Machine-learning estimates, not calculations

When face-centered cubic Ag(110) on β-W(110) is calculated with ML-estimated r2SCAN+rVV10, the W_sep is 3.16 J/m2.
When Pm-3m NdCd(110) on R3m BaTiO3(11-20) is calculated with ML-estimated r2SCAN+rVV10 (remark: this method failed a lab check: work of separation), the W_sep is 2.18 J/m2.
We ran ML-estimated r2SCAN+rVV10 on tetragonal Ba2ZnN2(001) on cubic AgBr(111) and found that its W_sep is 0.95 J/m2.
When hexagonal Zr(0001) on orthorhombic Cu2GeTe3(101) is calculated with ML-estimated r2SCAN+rVV10, the W_sep is 2.57 J/m2.
We ran ML-estimated r2SCAN+rVV10 on tetragonal Zr2Si(101) on bcc Na(110) and found that its W_sep is 1.07 J/m2.
When cubic YSe(100) on rhombohedral Th3N4(0001) is calculated with ML-estimated r2SCAN+rVV10 (remark: this method failed a lab check: work of separation), the W_sep is 1.06 J/m2.
We ran ML-estimated r2SCAN+rVV10 on hexagonal Cr2AlC(0001) on hexagonal Co(10-11) and found that its W_sep is 5.59 J/m2.
When Fm-3m ZrN(100) on I23 Bi12GeO20(100) is calculated with ML-estimated r2SCAN+rVV10 (remark: this method failed a lab check: work of separation), the W_sep is 2.07 J/m2.
We ran ML-estimated r2SCAN+rVV10 on rhombohedral NaRhO2(0001) on rhombohedral MgPSe3(0001) and found that its W_sep is 0.58 J/m2.
When bcc Mo(110) on NaCl-type ThGe(100) is calculated with ML-estimated r2SCAN+rVV10, the W_sep is 3.22 J/m2.
When the interface between Cd(0001) and TiAl-terminated antiperovskite-type Ti3AlN(111) is calculated with ML-estimated r2SCAN+rVV10 (remark: this method has passed no lab check, and failed one on pairs that react), the W_sep is 2.18 J/m2.
When I4/mmm ZrH2(101) on P4/nmm LaOCl(001) is calculated with ML-estimated r2SCAN+rVV10 (remark: this method failed a lab check: work of separation), the W_sep is 0.43 J/m2.